# Machine-learning estimates for real and hypothetical materials

When amorphous Sc50Ta37Si13 oxide is calculated with ML-r2SCAN with HSE06's shift (remark: a learned potential made the glass; this method failed a lab check), the predicted E_g (Tauc) is 5.05 eV. We ran ML-DFT-r2SCAN on BaGa2Al4 (Cmmm) and found that its bulk elastic modulus is 57 GPa. We ran ML-r2SCAN with HSE06 band edges on the ZnTe (110)–Zr2Rh interface (remark: this method failed a lab check) and found that its E_c − E_F at the interface is 0.83 eV. We ran ML-DFT-HSE06 on monoclinic CsNa2AlO3 (C2/m) and found that its predicted bandgap is 4.74 eV. We ran ML-DFT-HSE06 on monoclinic LiCoMoBr2F5 (C2/c) and found that its predicted bandgap is 2.48 eV. When the (311) surface of BaGa2Si4 (Fddd) is calculated with ML-DFT-r2SCAN, the E_vac − E_F is 3.82 eV. When the GaSb/AlAs0.375Sb0.625 interface on a (001) GaSb substrate is calculated with ML-HSE06+SOC (remark: this method failed a lab check), the valence band lineup (first layer measured from the second layer) is 0.56 eV. When the InGaP2 (001)–Zr2Ag interface is calculated with ML-DFT-r2SCAN, the specific interface energy γ_i is -1.50 J/m².